Machine-learning estimates for possibly hypothetical materials (not calculations):

We ran ML-r2SCAN+rVV10 with HSE06 band edges on an Au(001) coating on orthorhombic perovskite-structured LaInO3(010) and found that its Schottky barrier to the conduction band is 2.59 eV. We ran an ML model of a dielectric-dependent hybrid + spin-orbit coupling on the junction between K0.5Ag0.5NbO3 and PbTiO3 on a (001) BaZrO3 substrate (remark: this method failed a lab check) and found that its VBM of the first layer relative to the second layer is -0.42 eV.